# Predictions of a model fitted to DFT (not simulated directly)

[ML-DFT (r2SCAN)] K₃B₆O₁₀Cl(11-20) surface [R3m, No. 160]: surface energy σ = 0.80 J m⁻²
[ML-DFT (r2SCAN)] SrPSn [P63/mmc]: intrinsic resistivity at 300 K = 65 micro-ohm cm
[ML-r²SCAN+rVV10] ZrRh₃ (110) on Mo₃B₂ (100) (remark: this method failed a lab check): work of interfacial separation = 5.57 J m⁻²
[ML-r²SCAN+rVV10] C₂₂H₃₀CoN₁₂O₈ [P-1, No. 2]: incompressibility = 17.8 GPa